The numbers that follow are not calculations or measurements: all are machine-learned estimates of what the specified method would give. Some random noise has been added.

For the hydrogen–molybdenum complex (H_O–Mo_Hf) in m-HfO2, the complex binding energy (neutral pair from neutral constituents, > 0 is attractive) expected from ML-estimated HSE06 is 0.29 eV.
Density functional theory with ML-estimated HSE06 puts the binding energy (positive if they attract) (between neutral defects) for the Cd$_{Ge}$-P$_{O}$ complex in α-quartz GeO$_2$ at about 6.0 eV.
ML-estimated HSE06 E_bind (neutral pair from neutral constituents, positive = bound) for C on Si's site next to Pt on Si's site in zinc-blende SiGe (F-43m, an ordered alloy): 0.3 eV.
The ML-estimated HSE06 functional places the binding energy (positive means attraction) for neutral defects for the Li–Na complex (Li_{i}–Na_{i}) in zinc-blende Si0.5Ge0.5 (long-range-ordered alloy) at about 1.0 eV.
For the E$_{b}$ for neutral pair from neutral constituents (positive = bound) for Pd on Ge's site next to interstitial Ru in diamond-cubic Ge (Fd-3m), the ML-estimated HSE06 value is 1.8 eV.
Within the ML-estimated r²SCAN+rVV10 approximation, the work of adhesion (energy per area to part the interface into relaxed surfaces, leaving the impurity where the energy is lower) for the Co (0001)-on-Al-terminated LiAlO2 (101) interface carrying an amount of chlorine equivalent to 1/3 ML (remark: this method failed a lab check: a work of adhesion's change between two substrates) takes the value 0.38 J/m2.
With exchange and correlation described by ML-estimated r²SCAN+rVV10, the work of separation (relaxed, with the impurity staying on whichever surface gives the lower energy) for C54-structured TiSi2 (111) coated with Al (001), with 1/3 ML of hydrogen at the boundary (remark: this method has passed no lab check, and failed one on pairs that react) is 1.56 J/m2.
Note on the Al-Nb pair (Al(i)–Nb(i)) in α-Ge: pair binding energy for neutral pair from neutral constituents (isolated defects minus complex) with ML-estimated HSE06 is 1.2 eV.
The separation energy per unit area (after relaxation, impurity kept on the side that minimizes the energy) obtained with ML-estimated r²SCAN+rVV10 for Sr (001) bonded to YSi (010) with chlorine impurities at 2.4e14 cm⁻² in between (remark: this method has passed no lab check, and failed one on pairs that react) is about 1.1 J/m2.
For reference, the ML-estimated r²SCAN interface segregation energy (referenced to the dopant inside the semiconductor, negative if the best interface site attracts it) for magnesium at a site normally held by Si located at the SiGe (100)/ZrGe2 (C49) boundary (remark: an idealized interface) is -2.1 eV.
Property: binding energy (positive if they attract) (between neutral defects); system: P on Si's site next to interstitial Mn in diamond cubic Si (Fd-3m); ML-estimated HSE06 value: about 0.4 eV.
For Au (001) deposited over 1.1e15 atoms/cm² of carbon on RuSi (110) (remark: this method has passed no lab check, and failed one on pairs that react), the relaxed film-substrate work of separation expected from ML-estimated r²SCAN+rVV10 is 1.2 J/m2.
The ML-estimated r²SCAN functional places the relaxed film-substrate work of separation for Sb (0001) deposited over sulfur at a dose of 3.8e14 cm^-2 on RuB2 (110) (remark: not checked against measurements) at about 0.1 J/m2.
For an extra platinum atom between lattice sites held at a cluster of three Sn substituted next to a vacancy in diamond-cubic Ge (Fd3̄m, cubic), we find the ML-estimated HSE06 incremental binding energy (separate cluster and interstitial minus the combined complex, all neutral) to be 2.9 eV.
In this work, the pair binding energy (isolated defects minus complex) for neutral pair from neutral constituents for arsenic-site oxygen paired with gallium-site vanadium in cubic AsGa at the ML-estimated HSE06 level is 1.2 eV.
If you need the pair binding energy for neutral pair from neutral constituents (positive = bound) for a defect pair of a substitutional Ta impurity and a substitutional La impurity (TaSi–LaSi) in silicon (Si), ML-estimated HSE06 gives 3.6 eV.
At the ML-estimated r²SCAN level, the work of separation (relaxed, with the impurity staying on whichever surface gives the lower energy) for Zr-terminated ZrB2 (0001) coated with Cu (111), with 3.3e14 atoms/cm² of boron at the boundary (remark: not checked against measurements) is about 3.83 J/m2.
Result for a nearest-neighbor Mn<sub>i</sub>–Na<sub>Si</sub> pair in zircon (ZrSiO<sub>4</sub>), ML-estimated HSE06 level, binding energy (positive if they attract) (between neutral defects): about 7.9 eV.
